ML-r2SCAN+U gives K2MnS2O6 in P2_1/c (for T = 300 K) a phonon frequency below which 50% of the heat is carried of 49.0 cm^-1.
ML-r2SCAN+U predicts that CoSnF6 (cobalt tin fluoride) in R-3 (for T = 300 K) has a phonon frequency below which 50% of the heat is carried of 57.9 cm^-1.
ML-r2SCAN+U predicts that Au2FeAlO6 (gold iron aluminum oxide) in R-3 (for T = 300 K) has a phonon frequency below which 50% of the heat is carried of 62.6 cm^-1.
ML-r2SCAN+U predicts that Zn3OF5 in C2/m (at 300 K) has a phonon frequency below which 50% of the heat is carried of 62.5 cm^-1.
ML-r2SCAN+rVV10 predicts that Ag4ZrTe2Se2 in I-42m (for T = 300 K) has a phonon frequency below which 50% of the heat is carried of 17.0 cm^-1.
ML-DFT-r2SCAN gives Cs2ZnLa6O11 (cesium zinc lanthanum oxide) in C2/c (for T = 300 K) a phonon frequency below which 50% of the heat is carried of 40.3 cm^-1.
ML-DFT-r2SCAN predicts that Ge2B4Ru2O11 in Pmn2_1 (for T = 300 K) has a phonon frequency below which 50% of the heat is carried of 60.5 cm^-1.
ML-DFT-r2SCAN predicts that NaYZrO4 in Pnma (at 300 K) has a phonon frequency below which 50% of the heat is carried of 69.7 cm^-1.